Rough figures, taken from calculations and perturbed at random

Compound	Symmetry	Case	Method	Remark	Result
sapphire (Al2O3)	-	Hf_Al-Cl_O	approximate HSE	the host may rearrange around Cl_O–Hf_Al(-2); the host may rearrange around Cl_O(-1)	binding energy (positive if they attract) (Cl_O(-1) + Hf_Al(-1) → Cl_O–Hf_Al(-2)) 1.68 eV
4H-SiC	P63mc	P on C's site next to interstitial F	approximate HSE	-	binding energy (positive if they attract) (Fermi level at mid-gap) 0.75 eV
GaN	-	Cd_Ga-Ca_Ga	approximate HSE	-	binding energy (positive if they attract) (Ca_Ga(-1) + Cd_Ga(-1) → Ca_Ga–Cd_Ga(-2)) -0.19 eV
monoclinic O2Zr	-	Y_Zr-Hf_Zr	approximate HSE	the host may rearrange around Y_Zr(+1)	binding energy (positive if they attract) (Hf_Zr(0) + Y_Zr(+1) → Hf_Zr–Y_Zr(+1)) 0.23 eV
HfO4Zr	#7	N_O-F_O, ordered alloy	approximate HSE	-	binding energy (positive if they attract) (Fermi level at the conduction band's bottom) -0.19 eV